Estimates, from a fitted model

# ML-estimated bulk modulus K [GPa]; ML-estimated thermal conductivity κ [W/(m K)]; ML-estimated highest zone-centre phonon frequency [wavenumbers]; ML-estimated linear expansion coefficient [10⁻⁶/K]; ML-estimated volume per atom [Å^3]
vanadium nitride V₃N₂: 269, 23.4, 647, 8.4, 9.9
CuO₃Ti: 90, 4.08, 778, 7.8, 11.0
I₂O₇: 28.2, 5.6, 910, 28.8, 14.4
scandium mercury bromide Sc₂Hg₃Br₈: 16.2, 0.55, 286, 29.7, 31
Na2SC (P63/mmc): 24.5, 3.21, 1261, 28.9, 20
Sb2Se5: 20.8, 0.96, 254, 19.7, 28
Nb6ZnSiC4: 213, 13.2, 672, 8.2, 13.0
BiAsSe4 (I-4): 27.4, 0.68, 285, 16.4, 27
Zr₃Si₅C₂: 151, 26.6, 577, 8.2, 14.8
LuH₃S₃: 33.0, 1.93, 2346, 14.7, 15.6
Ti6AlCo4Si: 163, 9.0, 399, 10.1, 14.0
Ca2FeH6: 62, 4.17, 1781, 15.8, 9.7
copper iridium nitride CuIrN: 213, 20.3, 646, 6.4, 12.0
FeBrO: 32.6, 6.9, 611, 16.2, 18.4
Pr₀.₉₈Na₀.₈₁Te₁.₀₆Se₀.₁₅: 39.5, 5.7, 188, 19.0, 30
K2LaBPb2O6: 44.4, 1.04, 1112, 16.6, 17.9
rubidium magnesium phosphide RbMgP: 30.1, 3.57, 330, 22.2, 27
LiGaH12C4 (P21/c): 9.2, 2.15, 2976, 29.3, 9.9
SrZnAsF: 62, 2.32, 290, 17.4, 19.3
N₀.₁Tl₀.₉B₃O₅: 43.5, 2.01, 1732, 19.6, 12.2
GdYO3 (Pnma): 147, 2.42, 621, 9.4, 14.2
Sr₂NiO₂K₂Se₂: 39.8, 1.41, 572, 19.0, 23
gold palladium telluride Au₀.₁Pd₀.₉Te₂: 63, 15.4, 185, 13.7, 24
CaCe2V2B5F33: 20.7, 1.62, 1078, 15.2, 14.2